Properties predicted by machine learning (not first-principles results):

[ML-DFT-r2SCAN] Ge₃MgO₉Zr (space group R3̄): estimated band gap = 4.44 eV
[ML-r²SCAN+rVV10] double-layer CrAsSe₃ (remark: this method failed a lab check): work of separation = 0.307 J/m²
[an ML model of the study of a defect (r²SCAN+rVV10, against HSE06's band edges)] Ba₉Ca₄Sr₃Te₁₆ (space group P4̄3m), F substitutional on Te (remark: further charges may be stable): defect's formation energy in mid-gap, under the growth that favours it = 0.61 eV
[ML-HSE06+SOC] interface of In₀.₅₆₂₅Al₀.₃₇₅Ga₀.₀₆₂₅As with In₀.₀₆₂₅Al₀.₃₁₂₅Ga₀.₆₂₅As on a (001) GaAs substrate (remark: this method failed a lab check): hole barrier from the first layer into the second = 0.13 eV